Estimates from a network trained on simulations for known or invented materials

With ML-HSE06 + SOC, we obtain for an In₀.₄₃₇₅Al₀.₁₂₅Ga₀.₄₃₇₅P/GaAs heterostructure, (110) orientation, at the in-plane lattice constant of InP (remark: this method failed a lab check) a hole barrier from the first layer into the second of -0.47 eV.